Throughout this document, values are a machine-learned model's estimates of what the named functional would produce, not calculations or measurements. Some random noise has been added.

With exchange and correlation described by ML-estimated r²SCAN+rVV10, the work of adhesion (energy per area to part the interface into relaxed surfaces, leaving the impurity where the energy is lower) for the Ga (010)/rutile-type TiO2 (110) boundary decorated with an amount of chlorine equivalent to 0.33 ML (remark: this method failed a lab check: a work of adhesion's change between two substrates) is 1.0 J/m^2.
Modelling a ruthenium–bromine defect pair (Ru_B–Br_N) in h-boron nitride with ML-estimated HSE06, one finds that the binding energy (positive if they attract) (between neutral defects) is about 5.1 eV.
Evaluating the bulk-to-interface transfer energy (dopant energy at the best interface site minus that in the semiconductor) for the ScSn2/Si (110) heterointerface hosting an extra zirconium atom between lattice sites (remark: an idealized interface) with ML-estimated r2SCAN gives -1.5 eV.
In ML-estimated HSE06, the trap binding energy (last interstitial only, all species neutral, positive if trapped) associated with Ge containing an extra gold atom between lattice sites attached to a complex of one vacancy and three Al on adjoining lattice sites is 4.34 eV.
In this work, the segregation energy (best interface site versus semiconductor bulk, negative values favour pile-up) for substitutional sulfur at the interface between TiC and Si (111) (remark: an idealized interface) at the ML-estimated r2SCAN level is -3.1 eV.
For Pt on Si's site next to interstitial Al in diamond cubic Si (Fd-3m), ML-estimated HSE06 gives the pairing energy for neutral pair from neutral constituents (isolated defects minus complex) as 2.0 eV.
For an overlayer of In (101) on Al-terminated AlB2 (0001) with a sheet density of 5.7e14 nitrogen atoms per cm² at the buried interface (remark: not checked against measurements), ML-estimated r2SCAN gives the relaxed separation work (lower of the values for leaving the impurity on the film or on the substrate) as about 0.9 J/m^2.
Property: relaxed work of separation (cost per unit area of detaching the film, with the impurity on the more favourable face); system: a layer of Sn (100) on a substrate of W2C (111) with 10.2 fluorine atoms per square nanometre sandwiched between them (remark: not checked against measurements); ML-estimated r2SCAN value: 0.0 J/m^2.
This section concerns a pair made of the ruthenium interstitial and antimony on the arsenic site in zinc-blende AlAs, whose binding energy (positive if they attract) (between neutral defects) in ML-estimated HSE06 is about 0.47 eV.
